Estimates for ideal, clean interfaces

ML-estimated r²SCAN+rVV10 run on film of holmium(0001) on dimolybdenum nitride (001) finished: work of separation = 3.5 J/m^2
ML-estimated r²SCAN+rVV10 run on film of ScPt3(110) on gallium arsenide (110) (remark: this method failed a lab check: work of separation) finished: work of separation = 2.7 J/m^2
ML-estimated r²SCAN+rVV10 run on Ba(110) on Ca-ended CaSnO3(010) (orthorhombic perovskite structure) (remark: this method failed a lab check: a work of adhesion's change between two substrates) finished: work of separation = 1 J/m^2
ML-estimated r²SCAN+rVV10 run on film of NbIr3(110) on orthorhombic barium titanate (010) (remark: this method failed a lab check: work of separation) finished: work of separation = 2.4 J/m^2
ML-estimated r²SCAN+rVV10 run on film of Cu3Al(100) on HoTl(110) finished: work of separation = 2.4 J/m^2
ML-estimated r²SCAN+rVV10 run on film of praseodymium oxytelluride (101) on platinum(II) sulfide (112) finished: work of separation = 1 J/m^2
ML-estimated r²SCAN+rVV10 run on P63/mmc Sm(0001) on Cmcm YGe(001) finished: work of separation = 2 J/m^2
ML-estimated r²SCAN+rVV10 run on Pm-3n Nb3Au(100) on Pm-3m TiIr3(110) finished: work of separation = 5.8 J/m^2
ML-estimated r²SCAN+rVV10 run on film of manganese bismuth (10-10) on hexagonal cadmium sulfide (11-20) (remark: this method failed a lab check: work of separation) finished: work of separation = 0.6 J/m^2
ML-estimated r²SCAN+rVV10 run on RuAl(110) on Al2O3(11−20) (corundum structure) (remark: this method failed a lab check: a work of adhesion's change between two substrates) finished: work of separation = 1.8 J/m^2
ML-estimated r²SCAN+rVV10 run on film of Ir4Si5(10-1) on GST(0001) (remark: this method failed a lab check: work of separation) finished: work of separation = 0.8 J/m^2
ML-estimated r²SCAN+rVV10 run on film of Cu3Al(001) on lanthanum oxyselenide (01-11) (remark: this method failed a lab check: work of separation) finished: work of separation = 0.9 J/m^2
ML-estimated r²SCAN+rVV10 run on film of zirconium carbide (100) on tantalum(V) nitride (110) (remark: this method failed a lab check: work of separation) finished: work of separation = 1.6 J/m^2
ML-estimated r²SCAN+rVV10 run on film of cobalt digermanide (111) on SrZnF4(001) (remark: this method failed a lab check: work of separation) finished: work of separation = 0.4 J/m^2
ML-estimated r²SCAN+rVV10 run on film of tetrapalladium sulfide (100) on tantalum(V) nitride (110) (remark: this method failed a lab check: work of separation) finished: work of separation = 2.1 J/m^2
ML-estimated r²SCAN+rVV10 run on film of bismuth(0001) on scandium diboride (10-11) finished: work of separation = 1.1 J/m^2